Rough figures, taken from calculations and perturbed at random.

The approximate r2SCAN meta-GGA result for the ε(+2/+1) − Ev of a nitrogen–sulfur defect pair (N_O–S_O) in α-quartz SiO2 (remark: the host may rearrange around N_O–S_O(+2)) is 0.72 eV.
For the binding energy of the complex for neutral pair from neutral constituents (positive means attraction) of a fluorine–germanium defect pair (F_N–Ge_Ga) in wurtzite GaN (P63mc), approximate HSE06 hybrid DFT yields about 0.9 eV.
In approximate r2SCAN meta-GGA, the E_rel (lowest found at r = 5.35 Å, q = +1, zero at the nearest pair) associated with an aluminum–zirconium defect pair (Al_Y–Zr_Y) in cubic Y2O3 is 0.21 eV.
With exchange and correlation described by approximate r2SCAN+rVV10 with HSE06 band edges, the ΦBp for rhombohedral Al2O3(0001) with a hexagonal TaB2(0001) overlayer (remark: this method failed a lab check: a barrier's change between two metals on one substrate) is about 4.1 eV.
The table lists the approximate r2SCAN meta-GGA E_rel (lowest found at r = 4.42 Å, q = -2, zero at the nearest pair) for a carbon–silicon defect pair (C_O–Si_Hf) in HfO2 (Pca21) as about 0.82 eV.
